RhGaAs (P21/c) | ML-HSE06 | predicted energy band gap: 0.00 eV